amorphous SiO<sub>2</sub>–In<sub>2</sub>O<sub>3</sub>–SnO<sub>2</sub> (52.4 mol% SiO<sub>2</sub>, 19 mol% In<sub>2</sub>O<sub>3</sub>, 28.6 mol% SnO<sub>2</sub>)
functional: ML-r2SCAN+rVV10
remark: a learned potential made the glass
formation energy: -2.28 eV/atom

amorphous As<sub>17</sub>Sb<sub>42</sub>C<sub>41</sub> (at.%)
functional: ML-r2SCAN+rVV10
remark: a learned potential made the glass
formation energy: 0.07 eV/atom

amorphous B<sub>7</sub>C<sub>58</sub>H<sub>26</sub>N<sub>9</sub> (ρ = 2.600 g/cm³)
functional: ML-r2SCAN+rVV10
remark: a learned potential made the glass
formation energy: 0.20 eV/atom

amorphous Ni93N7 oxide
functional: ML-r2SCAN+rVV10
remark: a learned potential made the glass
formation energy: -1.39 eV/atom

amorphous Fe<sub>77</sub>Co<sub>7</sub>B<sub>10</sub>P<sub>6</sub> (at.%)
functional: ML-r2SCAN
remark: a learned potential made the glass
formation energy: 0.01 eV/atom

amorphous SiO<sub>2</sub>–ZnO–Ga<sub>2</sub>O<sub>3</sub>–Al<sub>2</sub>O<sub>3</sub> (46.9 mol% SiO<sub>2</sub>, 38.9 mol% ZnO, 8.6 mol% Ga<sub>2</sub>O<sub>3</sub>, 5.7 mol% Al<sub>2</sub>O<sub>3</sub>)
functional: ML-r2SCAN+rVV10
remark: a learned potential made the glass
formation energy: -2.46 eV/atom

amorphous Ta<sub>11</sub>Ge<sub>38</sub>Te<sub>51</sub> (at.%)
functional: ML-r2SCAN+rVV10
remark: a learned potential made the glass
formation energy: -0.03 eV/atom

amorphous SiO<sub>2</sub>–B<sub>2</sub>O<sub>3</sub>–Al<sub>2</sub>O<sub>3</sub> (73.4 mol% SiO<sub>2</sub>, 19 mol% B<sub>2</sub>O<sub>3</sub>, 7.6 mol% Al<sub>2</sub>O<sub>3</sub>)
functional: ML-r2SCAN+rVV10
remark: a learned potential made the glass
formation energy: -2.86 eV/atom

amorphous Zr<sub>21</sub>S<sub>79</sub> (at.%)
functional: ML-r2SCAN+rVV10
remark: a learned potential made the glass
formation energy: -0.80 eV/atom

amorphous Y<sub>47</sub>Zr<sub>39</sub>Zn<sub>14</sub> (at.%)
functional: ML-r2SCAN
remark: a learned potential made the glass
formation energy: 0.07 eV/atom

amorphous ZnO–Ga<sub>2</sub>O<sub>3</sub>–Al<sub>2</sub>O<sub>3</sub>–SnO<sub>2</sub> (49.7 mol% ZnO, 19.6 mol% Ga<sub>2</sub>O<sub>3</sub>, 11.1 mol% Al<sub>2</sub>O<sub>3</sub>, 19.6 mol% SnO<sub>2</sub>)
functional: ML-r2SCAN+rVV10
remark: a learned potential made the glass
formation energy: -2.03 eV/atom

amorphous Ta52In28Hf20 oxide
functional: ML-r2SCAN+rVV10
remark: a learned potential made the glass
formation energy: -2.92 eV/atom

amorphous Ir<sub>86</sub>Ta<sub>8</sub>B<sub>6</sub> (at.%)
functional: ML-r2SCAN
remark: a learned potential made the glass
formation energy: -0.03 eV/atom

amorphous Zr49La38Fe13 oxide
functional: ML-r2SCAN+rVV10
remark: a learned potential made the glass
formation energy: -3.57 eV/atom

amorphous Ge20Se46Te34
functional: ML-r2SCAN+rVV10
remark: a learned potential made the glass
formation energy: -0.06 eV/atom

amorphous WO<sub>3</sub>–HfO<sub>2</sub> (60 mol% WO<sub>3</sub>, 40 mol% HfO<sub>2</sub>)
functional: ML-r2SCAN+rVV10
remark: a learned potential made the glass
formation energy: -2.73 eV/atom

amorphous Ge<sub>6</sub>Si<sub>43</sub>Te<sub>35</sub>S<sub>16</sub> (at.%)
functional: ML-r2SCAN+rVV10
remark: a learned potential made the glass
formation energy: -0.07 eV/atom

amorphous ZnO–GeO<sub>2</sub>–WO<sub>3</sub>–Al<sub>2</sub>O<sub>3</sub> (56.1 mol% ZnO, 24.3 mol% GeO<sub>2</sub>, 13.8 mol% WO<sub>3</sub>, 5.8 mol% Al<sub>2</sub>O<sub>3</sub>)
functional: ML-r2SCAN+rVV10
remark: a learned potential made the glass
formation energy: -1.94 eV/atom

amorphous Si68B18Al14 oxynitride with 14% N
functional: ML-r2SCAN+rVV10
remark: a learned potential made the glass
formation energy: -2.60 eV/atom

amorphous Y<sub>2</sub>O<sub>3</sub>–In<sub>2</sub>O<sub>3</sub> (85 mol% Y<sub>2</sub>O<sub>3</sub>, 15 mol% In<sub>2</sub>O<sub>3</sub>)
functional: ML-r2SCAN+rVV10
remark: a learned potential made the glass
formation energy: -3.50 eV/atom

amorphous SiO<sub>2</sub>–Na<sub>2</sub>O (84.4 mol% SiO<sub>2</sub>, 15.6 mol% Na<sub>2</sub>O)
functional: ML-r2SCAN+rVV10
remark: a learned potential made the glass
formation energy: -2.85 eV/atom

amorphous Sb<sub>14</sub>Te<sub>66</sub>Se<sub>20</sub> (at.%)
functional: ML-r2SCAN+rVV10
remark: a learned potential made the glass
formation energy: 0.05 eV/atom

amorphous GeO<sub>2</sub>–SiO<sub>2</sub> (88 mol% GeO<sub>2</sub>, 12 mol% SiO<sub>2</sub>)
functional: ML-r2SCAN+rVV10
remark: a learned potential made the glass
formation energy: -1.86 eV/atom

amorphous Si<sub>0.85</sub>B<sub>0.15</sub>O<sub>1.62</sub>N<sub>0.2</sub>
functional: ML-r2SCAN+rVV10
remark: a learned potential made the glass
formation energy: -2.66 eV/atom